Machine-learned estimates follow: all values approximate what the named method would give, and none is a calculation or measurement. Some random noise has been added.

Evaluating the association energy (neutral pair from neutral constituents, energy released on pairing) for an Al interstitial defect paired with a Mn interstitial defect in β-silicon nitride (P6<sub>3</sub>/m) with ML-predicted DFT-HSE06 gives 1.98 eV.
For Sb on O's site next to interstitial Pd in wurtzite ZnO (P63mc), ML-predicted DFT-HSE06 gives the Eb (neutral defects, energy released on pairing) as 2.1 eV.
Here the binding energy (positive if they attract) (between neutral defects) for a nitrogen atom occupying an oxygen lattice site neighboring a chromium atom occupying a hafnium lattice site (N_O–Cr_Hf) in o-hafnium dioxide (Pca2₁, orthorhombic) is given by ML-predicted DFT-HSE06 as 2.40 eV.
The ML-predicted DFT-HSE06 functional places the binding energy (energy released when two neutral defects form a neutral pair) for boron occupying one Mo site with one tungsten atom adsorbed on the sheet as its nearest neighbour in 1L MoSe₂ at 4.6 eV.
Q: What is the ML-predicted DFT-HSE06 association energy for neutral pair from neutral constituents (energy cost of separating the pair) for Y on In's site next to interstitial Na in CuAu-I ordered InGaAs2 (P-4m2, an ordered alloy)? A: about 0.6 eV.
